* LuAl3O6 in C2/c: ML-r2SCAN+rVV10 predicted band gap 5.12 eV
* HfSc2In8SnPd16 in P-3c1: ML-r2SCAN predicted band gap 0.00 eV
* NaY3FeOs3O14 in P23: ML-r2SCAN+U predicted band gap 0.95 eV
* K6Mn6Al6Se4S17 in P-1: ML-r2SCAN+rVV10 predicted band gap 0.56 eV
* Pr7GaNb8O32 in C2: ML-r2SCAN (remark: 4f levels left out) predicted band gap 4.13 eV
* TmSc3Te4PdSe4 in R-3m: ML-r2SCAN (remark: 4f levels left out) predicted band gap 0.00 eV
* V3GaIrO10 in Pnnm: ML-r2SCAN+U predicted band gap 0.41 eV
* CuInAlO4 in R3m: ML-r2SCAN predicted band gap 0.05 eV